Calculated results with some random noise added

{"formula": "HfO2", "sg": "Pca21", "case": "nearest-neighbour pair of the F_O substitutional defect and C substituting for O", "xc": "approximate HSE06", "remark": "the host may rearrange around C_O–F_O(+7); C_O–F_O(+7) may not be converged; the host may rearrange around C_O–F_O(+5); C_O–F_O(+5) may not be converged", "ε(+7/+5) referenced to the valence band edge [eV]": 1.77}